Approximate values from a learned model for real and hypothetical materials.

amorphous Ge56Te44 | ML-r2SCAN+D3 (remark: a learned potential made the glass) | estimated gap without tail states: 1.00 eV